NaAlGe2P4 (space group Pc), (110) surface, from the bulk band edges by ML-r²SCAN => E_vac − E_VBM 4.87 eV
Ca3SbN (space group P63/mmc), (11-20) surface, from the bulk band edges by ML-HSE => E_vac − E_VBM 2.19 eV
YPO4 (space group P21/c), (010) surface, from the bulk band edges by ML-r²SCAN => E_vac − E_VBM 7.81 eV
CrNbO5 (space group P21), (021) surface, from the bulk band edges by ML-r²SCAN+U => E_vac − E_VBM 7.56 eV
ZnV7O12 (space group P1), (3-10) surface, from the bulk band edges by ML-r²SCAN+U => E_vac − E_VBM 4.48 eV
TiTaVCo3Sn2Bi (space group Cm), (51-2) surface, from the bulk band edges by ML-r²SCAN => E_vac − E_VBM 4.66 eV
Li2WO4 (lithium tungstate) (space group P2/c), (010) surface, from the bulk band edges by ML-r²SCAN => E_vac − E_VBM 7.24 eV
CaLaCuSe2O (space group Cmcm), (010) surface, from the bulk band edges by ML-HSE => E_vac − E_VBM 4.26 eV
Ba2Mg2VAgO7 (space group Pnma), (100) surface, from the bulk band edges by ML-r²SCAN => E_vac − E_VBM 4.73 eV
TlSnI3 (thallium tin triiodide) (space group Cmcm), (010) surface, from the bulk band edges by ML-HSE => E_vac − E_VBM 5.30 eV
MgGeTe2 (space group R-3m), (10-11) surface, from the bulk band edges by ML-HSE => E_vac − E_VBM 4.61 eV
BiZnO3 (space group P-1), (12-2) surface, from the bulk band edges by ML-HSE => E_vac − E_VBM 6.67 eV